Machine-learning estimates, not calculations

Compound	Symmetry	System	Functional	Result
CaF2	Fm-3m	C on F's site next to Zn on Ca's site	ML-predicted HSE06	binding energy E_b for (C_F-Zn_Ca) (q = -4) formed from C_F (q = -2) + Zn_Ca (q = -2) (energy released on pairing) -0.4 eV
zinc-blende ZnS	-	Al incorporated on the Zn sublattice next to P incorporated on the Zn sublattice (AlZn–PZn)	surrogate HSE06	binding energy E_b for (Al_Zn-P_Zn) (q = 0) formed from Al_Zn (q = +1) + P_Zn (q = -1) (energy released on pairing) 0.69 eV
zinc-blende GaP	#216	Y incorporated on the Ga sublattice next to interstitial O (Y_Ga–O_i)	estimated HSE06	binding energy E_b for (Y_Ga-O_i) (q = 0) formed from Y_Ga (q = 0) + O_i (q = 0) (energy released on pairing) 0.33 eV
low quartz (SiO2)	-	N incorporated on the O sublattice next to interstitial Cu (N_O–Cu_i)	ML-predicted HSE06	binding energy E_b for neutral pair from neutral constituents (energy released on pairing) 4.74 eV
2H-WSe2	-	P incorporated on the Se sublattice next to interstitial Ni (P_Se–Ni_i)	surrogate HSE06	binding energy E_b for (P_Se-Ni_i) (q = -1) formed from P_Se (q = -1) + Ni_i (q = 0) (energy released on pairing) 0.27 eV
C-type Sc2O3	-	iron in an interstitial position adjacent to sodium substituting for scandium	surrogate HSE06	binding energy E_b for (Na_Sc-Fe_i) (q = +2) formed from Na_Sc (q = -1) + Fe_i (q = +3) (energy released on pairing) 1.74 eV
cubic Y2O3	Ia-3	Ag on Y's site next to Cl on O's site	estimated HSE06	binding energy E_b for (Ag_Y-Cl_O) (q = +3) formed from Ag_Y (q = +1) + Cl_O (q = +2) (energy released on pairing) 1.48 eV
β-Si3N4	#176	Al incorporated on the Si sublattice next to Ga incorporated on the N sublattice (AlSi–GaN)	ML-predicted HSE06	binding energy E_b for neutral pair from neutral constituents (energy released on pairing) 2.04 eV
Si2N2O	Cmc21	As on O's site next to C on Si's site	estimated HSE06	binding energy E_b for (As_O-C_Si) (q = +1) formed from As_O (q = +1) + C_Si (q = 0) (energy released on pairing) 2.06 eV
zinc-blende GaSb	#216	Ge incorporated on the Ga sublattice next to Sr incorporated on the Ga sublattice (GeGa–SrGa)	ML-estimated HSE06	binding energy E_b for (Ge_Ga-Sr_Ga) (q = 0) formed from Ge_Ga (q = +1) + Sr_Ga (q = -1) (energy released on pairing) 0.27 eV
hexagonal BN	-	Hf incorporated on the B sublattice next to interstitial Na (Hf_B–Na_i)	ML-predicted HSE06	binding energy E_b for (Hf_B-Na_i) (q = -1) formed from Hf_B (q = -1) + Na_i (q = 0) (energy released on pairing) 2 eV
diamond cubic Si	Fd-3m	Be on Si's site next to interstitial Cl	ML-estimated HSE06	binding energy E_b for neutral pair from neutral constituents (energy released on pairing) 2.62 eV
HfO2	#29	Se incorporated on the O sublattice next to Sr incorporated on the Hf sublattice (SeO–SrHf)	surrogate HSE06	binding energy E_b for (Se_O-Sr_Hf) (q = 0) formed from Se_O (q = +2) + Sr_Hf (q = -2) (energy released on pairing) 1.41 eV
wurtzite GaN	-	La incorporated on the Ga sublattice next to Re incorporated on the Ga sublattice (LaGa–ReGa)	surrogate HSE06	binding energy E_b for (La_Ga-Re_Ga) (q = +3) formed from La_Ga (q = 0) + Re_Ga (q = +3) (energy released on pairing) 0.21 eV
zinc-blende Si0.5Ge0.5	#216	Sc incorporated on the Ge sublattice next to interstitial N (Sc_Ge–N_i), ordered alloy structure	estimated HSE06	binding energy E_b for (Sc_Ge-N_i) (q = 0) formed from Sc_Ge (q = -1) + N_i (q = +1) (energy released on pairing) 0.99 eV
α-Al2O3	#167	Hf incorporated on the Al sublattice next to interstitial Ni (Hf_Al–Ni_i)	ML-predicted HSE06	binding energy E_b for (Hf_Al-Ni_i) (q = +3) formed from Hf_Al (q = +1) + Ni_i (q = +2) (energy released on pairing) -0.89 eV
rutile TiO2	-	Sr incorporated on the Ti sublattice next to W incorporated on the Ti sublattice (SrTi–WTi)	estimated HSE06	binding energy E_b for neutral pair from neutral constituents (energy released on pairing) 4.76 eV
w-AlN	-	Sb incorporated on the Al sublattice next to interstitial Li (Sb_Al–Li_i)	surrogate HSE06	binding energy E_b for (Sb_Al-Li_i) (q = -1) formed from Sb_Al (q = -2) + Li_i (q = +1) (energy released on pairing) 2.01 eV
bixbyite In2O3	Ia-3	Mg on In's site next to S on O's site	ML-estimated HSE06	binding energy E_b for (Mg_In-S_O) (q = +3) formed from Mg_In (q = -1) + S_O (q = +4) (energy released on pairing) 2.6 eV
alpha-quartz GeO2	-	C incorporated on the O sublattice next to S incorporated on the O sublattice (CO–SO)	ML-estimated HSE06	binding energy E_b for neutral pair from neutral constituents (energy released on pairing) 0.99 eV
2H-WS2	-	Cl incorporated on the S sublattice next to a W monovacancy (ClS–VW)	ML-estimated HSE06	binding energy E_b for E_F = E_v + E_g/2 (energy released on pairing) 2.23 eV
zinc-blende CdTe	#216	Hf incorporated on the Cd sublattice next to P incorporated on the Cd sublattice (HfCd–PCd)	ML-estimated HSE06	binding energy E_b for (Hf_Cd-P_Cd) (q = +3) formed from Hf_Cd (q = +2) + P_Cd (q = +1) (energy released on pairing) -0.27 eV
zincite (ZnO)	-	Sc incorporated on the Zn sublattice next to Sn incorporated on the Zn sublattice (ScZn–SnZn)	ML-estimated HSE06	binding energy E_b for (Sc_Zn-Sn_Zn) (q = +3) formed from Sc_Zn (q = +1) + Sn_Zn (q = +2) (energy released on pairing) -0.84 eV
zinc-blende GaAs	-	Ag incorporated on the Ga sublattice next to interstitial Cr (Ag_Ga–Cr_i)	ML-predicted HSE06	binding energy E_b for n-type limit, E_F = E_c (energy released on pairing) 0.58 eV
zircon-type HfSiO4	-	Nb incorporated on the Hf sublattice next to interstitial Cu (Nb_Hf–Cu_i)	estimated HSE06	binding energy E_b for (Nb_Hf-Cu_i) (q = 0) formed from Nb_Hf (q = -1) + Cu_i (q = +1) (energy released on pairing) 1.32 eV
C	#227	substitutional Ga impurity next to a C vacancy (GaC–VC)	estimated HSE06	binding energy E_b for (Ga_C-V_C) (q = -3) formed from Ga_C (q = -1) + V_C (q = -2) (energy released on pairing) 6.52 eV
2H-MoS2	-	Al incorporated on the Mo sublattice next to a Mo monovacancy (AlMo–VMo)	estimated HSE06	binding energy E_b for (Al_Mo-V_Mo) (q = -3) formed from Al_Mo (q = -2) + V_Mo (q = -1) (energy released on pairing) 0.59 eV
InGaZnO4	#10	Mn incorporated on the Ga sublattice next to interstitial H (Mn_Ga–H_i), ordered alloy structure	ML-HSE06	binding energy E_b for neutral pair from neutral constituents (energy released on pairing) 0.14 eV
ZnTe	F-43m	Re on Zn's site next to Y on Zn's site	estimated HSE06	binding energy E_b for (Re_Zn-Y_Zn) (q = 0) formed from Re_Zn (q = -1) + Y_Zn (q = +1) (energy released on pairing) 0.46 eV
ordered Hf0.5Zr0.5O2	#7	Y incorporated on the Hf sublattice next to an O self-interstitial (Y_Hf–O_i), ordered alloy structure	ML-predicted HSE06	binding energy E_b for E_F = E_v + E_g/2 (energy released on pairing) 0.11 eV
antiferrodistortive SrTiO3	-	Sc incorporated on the Sr sublattice next to Y incorporated on the Ti sublattice (ScSr–YTi)	ML-estimated HSE06	binding energy E_b for (Sc_Sr-Y_Ti) (q = 0) formed from Sc_Sr (q = +1) + Y_Ti (q = -1) (energy released on pairing) 0.09 eV
Cu2O	#224	Ca incorporated on the Cu sublattice next to Si incorporated on the Cu sublattice (CaCu–SiCu)	ML-HSE06	binding energy E_b for (Ca_Cu-Si_Cu) (q = 0) formed from Ca_Cu (q = +1) + Si_Cu (q = -1) (energy released on pairing) 1.03 eV